# Predictions of a model fitted to DFT

The (101) surface of ZrRb4Te4 (P42/nmc) (from the bulk band edges) was studied in ML-HSE06 hybrid DFT, where its E_vac − E_VBM equals 4.51 eV.

Within ML-HSE06 hybrid DFT, the (11-20) surface of ordered NaIn0.5Ga0.5O2 (P-3m1) (from the bulk band edges) is found to have an E_vac − E_VBM of 5.99 eV.

The (10-1) surface of SrZr2O5 (P1) (from the bulk band edges) was studied in ML-HSE06 hybrid DFT, where its E_vac − E_VBM equals 6.21 eV.

The (01-1) surface of SnCu2F8 (P-1) (from the bulk band edges) was studied in ML-HSE06 hybrid DFT, where its E_vac − E_VBM equals 10.15 eV.

Within ML-HSE06 hybrid DFT, the (110) surface of AlO (I4/mmm) (from the bulk band edges) is found to have an E_vac − E_VBM of 5.30 eV.

Within ML-HSE06 hybrid DFT, the (101) surface of Fe2BaGeSe6 (P21212) (from the bulk band edges) is found to have an E_vac − E_VBM of 6.03 eV.

The (011) surface of BiSbS4 (Ibca) (from the bulk band edges) was studied in ML-r2SCAN+rVV10, where its E_vac − E_VBM equals 5.85 eV.

The (001) surface of C15H15NSe2 (P-1) (from the bulk band edges) was studied in ML-r2SCAN meta-GGA, where its E_vac − E_VBM equals 4.75 eV.

The (101) surface of Cu2SO3 (P21/c) (from the bulk band edges) was studied in ML-r2SCAN meta-GGA, where its E_vac − E_VBM equals 5.17 eV.

The (10-11) surface of HoNaS2 (R-3m) (from the bulk band edges) was studied in ML-HSE06 hybrid DFT (remark: 4f levels left out), where its E_vac − E_VBM equals 5.74 eV.

Within ML-HSE06 hybrid DFT, the (011) surface of Sr2TeF6 (P21/c) (from the bulk band edges) is found to have an E_vac − E_VBM of 6.14 eV.

The (100) surface of CsUO2(SeO3)Cl (P21/c) (from the bulk band edges) was studied in ML-HSE06 hybrid DFT, where its E_vac − E_VBM equals 7.68 eV.

The (11-20) surface of AlSiAs (P3m1) (from the bulk band edges) was studied in ML-r2SCAN meta-GGA, where its E_vac − E_VBM equals 5.20 eV.

Within ML-r2SCAN+rVV10, the (10-11) surface of ordered WTe0.5S1.5 (P3m1) (from the bulk band edges) is found to have an E_vac − E_VBM of 4.93 eV.

Within ML-r2SCAN meta-GGA, the (102) surface of MgCdZn2S4 (I-42m) (from the bulk band edges) is found to have an E_vac − E_VBM of 6.43 eV.

The (100) surface of Tm2BeS4 (Pnma) (from the bulk band edges) was studied in ML-r2SCAN meta-GGA (remark: 4f levels left out), where its E_vac − E_VBM equals 6.74 eV.

The (01-12) surface of Ge3BiTe9As3S (R-3) (from the bulk band edges) was studied in ML-r2SCAN+rVV10, where its E_vac − E_VBM equals 4.95 eV.

The (210) surface of AlScYLaO6 (P42) (from the bulk band edges) was studied in ML-HSE06 hybrid DFT, where its E_vac − E_VBM equals 7.01 eV.

Within ML-r2SCAN meta-GGA, the (001) surface of Sr3TeO6 (P-1) (from the bulk band edges) is found to have an E_vac − E_VBM of 4.45 eV.

Within ML-r2SCAN+U, the (10-12) surface of Al2TeO6 (P321) (from the bulk band edges) is found to have an E_vac − E_VBM of 8.43 eV.

The (211) surface of Nb2IF4 (Im-3m) (from the bulk band edges) was studied in ML-r2SCAN+rVV10, where its E_vac − E_VBM equals 4.94 eV.

The (001) surface of CaSnF4 (P-1) (from the bulk band edges) was studied in ML-r2SCAN+U, where its E_vac − E_VBM equals 5.93 eV.

Within ML-HSE06 hybrid DFT, the (100) surface of Fe5VSrO11 (I422) (from the bulk band edges) is found to have an E_vac − E_VBM of 7.26 eV.

The (001) surface of Sc2Ca3O6 (I4/mmm) (from the bulk band edges) was studied in ML-r2SCAN meta-GGA, where its E_vac − E_VBM equals 4.97 eV.